Machine-learning estimates for materials that may not exist (not first-principles results).

[ML-r2SCAN with HSE06 band edges] Ge₃SiO₈ (P3₂21, #154), Sb_Ge (remark: further charges may be stable): (0/-1) defect level above the top of the valence band = 3.95 eV
[ML-r²SCAN] Ca₃Al₇Zn₅B₄Au₃ (P4mm, #99): electrical resistivity at 300 K = 18.2 μΩ cm
[an ML model of a dielectric-dependent hybrid+SOC] junction between β-Al₀.₅In₀.₂₅Ga₁.₂₅O₃ and β-Ga₁.₂₅Al₀.₇₅O₃ grown on β-Al₁.₂₅Ga₀.₇₅O₃(010) (remark: this method failed a lab check): VBO (first layer − the second layer) = 0.15 eV
[ML-RPBE] YMg11Ni (C2/m), (010) surface: RPBE-calculated oxygen adsorption energy ΔE_O* = -2.15 eV
[ML-r²SCAN] (01-12) Ni₄P surface (R-3m, #166): work function φ = 4.82 eV
[ML-r2SCAN with HSE06 band edges] Mg₅ZnSb₄ (I2₁2₁2₁, #24), Co_Mg (remark: further charges may be stable): (0/-1) defect level above the top of the valence band = 0.71 eV
[ML-r²SCAN] (101) ZrVSi surface (Pnma, #62): surface energy per unit area = 2.33 J/m^2
[ML-r²SCAN] interface between SrSi and InP (001): interfacial energy = -0.57 J/m^2